# Properties predicted by machine learning for possibly hypothetical materials

Sc2CaPd5 [R3m] by ML-r²SCAN → imaginary part of the interband dielectric function at 3 eV 13
amorphous In64Sn30Ga6 oxide by ML-r2SCAN+rVV10 (remark: a learned potential made the glass) → average bond length 2.12 Å